| compound | space group | method | remark | result |
|---|---|---|---|---|
| Ga₃As₂P | Imm2 | ML-r²SCAN+rVV10 | - | shear modulus G 51 GPa |
| amorphous ZrO₂-HfO₂-BaO (molar ratio 44:38:18) | - | ML-r²SCAN with HSE06's shift | a learned potential made the glass; this method failed a lab check | predicted Tauc bandgap Eg 5.3 eV |
| SrTiO3/BiGaO3 on LaAl0.25In0.75O3(001) | - | an ML model of a dielectric-dependent hybrid with spin–orbit coupling | this method failed a lab check | barrier height for holes going from the first layer to the second layer -0.5 eV |
| KTaO3/KTa0.25Nb0.75O3 on KTa0.5Nb0.5O3(001) | - | an ML model of a dielectric-dependent hybrid with spin–orbit coupling | this method failed a lab check | barrier height for holes going from the first layer to the second layer -0.2 eV |